Properties predicted by machine learning

compound & symmetry & system & functional & lattice thermal diffusivity α$_{L}$ [mm²/s] \\
\hline
CuNiP2O7 & C2 & at 300 K & ML-r2SCAN+U & 0.68 \\